Estimated by a model fitted to DFT

a film of trigonal Ag2F(01-11) on hexagonal PbI2(0001) was studied in surrogate r2SCAN+rVV10 (remark: this method failed a lab check: work of separation), where its interfacial work of separation equals 0.4 J m⁻².
Within surrogate r2SCAN+rVV10, a film of Mn5Si3-type Y5Si3(0001) on trigonal BaMg2Bi2(0001) (remark: this method failed a lab check: work of separation) is found to have an interfacial work of separation of 2.2 J m⁻².
Within surrogate r2SCAN+rVV10, Fm-3m Al(110) on Pa-3 MgTe2(110) (remark: this method failed a lab check: work of separation) is found to have an interfacial work of separation of 1.1 J m⁻².
a film of MoSi2-type TaNi2(001) on orthorhombic TcP3(100) was studied in surrogate r2SCAN+rVV10 (remark: this method failed a lab check: work of separation), where its interfacial work of separation equals 3.3 J m⁻².
Within surrogate r2SCAN+rVV10, a film of monoclinic NbTe2(20-1) on CsCl-type NdHg(111) is found to have an interfacial work of separation of 1.5 J m⁻².
a film of fcc Au(111) on monoclinic Ni3Sn4(001) was studied in surrogate r2SCAN+rVV10, where its interfacial work of separation equals 2.1 J m⁻².
Within surrogate r2SCAN+rVV10, a film of orthorhombic CsS(011) on orthorhombic Ba2ZnAs2(010) is found to have an interfacial work of separation of 0.4 J m⁻².
a film of tetragonal VNi3(001) on orthorhombic GeS(001) was studied in surrogate r2SCAN+rVV10 (remark: this method failed a lab check: work of separation), where its interfacial work of separation equals 2.3 J m⁻².
Pm-3m Ba3SnO(110) on Fd-3m SrPd2(110) was studied in surrogate r2SCAN+rVV10, where its interfacial work of separation equals 1.5 J m⁻².
Within surrogate r2SCAN+rVV10, a film of bcc Ta(100) on orthorhombic MoP2(021) is found to have an interfacial work of separation of 4.2 J m⁻².
Within surrogate r2SCAN+rVV10, a film of cubic ScPd3(100) on monoclinic NbAs2(20-1) is found to have an interfacial work of separation of 2.8 J m⁻².
Zr(0001) on TaN(10−11) (ε-TaN structure) was studied in surrogate r2SCAN+rVV10 (remark: this method has passed no lab check, and failed one on pairs that react), where its interfacial work of separation equals 4.4 J m⁻².
the Fe(110)–Y2SiO5(001) interface was studied in surrogate r2SCAN+rVV10 (remark: this method failed a lab check: a work of adhesion's change between two substrates), where its interfacial work of separation equals 1.1 J m⁻².
Within surrogate r2SCAN+rVV10, a film of hcp Lu(10-10) on D022 NbGa3(112) is found to have an interfacial work of separation of 3.1 J m⁻².
Within surrogate r2SCAN+rVV10, a film of cubic Li2AgSb(100) on cubic ScPtSb(100) is found to have an interfacial work of separation of 1.8 J m⁻².
Within surrogate r2SCAN+rVV10, a film of tetragonal TiGa3(101) on fcc Pb(110) is found to have an interfacial work of separation of 1.6 J m⁻².